According to ML-r2SCAN, InSbAs6Ru8S4 [P-1, no. 2] has a real part of the dielectric function at 633 nm of 14.9.
At the ML-r2SCAN level, Y24FeSi7 [P-31m, no. 162] shows a real part of the dielectric function at 633 nm of 1.6.
According to ML-r2SCAN, MoNi12Mg3 [P4/mmm, no. 123] has a real part of the dielectric function at 633 nm of -12.6.
According to ML-r2SCAN, Ni4Pd [I4/m, no. 87] has a real part of the dielectric function at 633 nm of -16.9.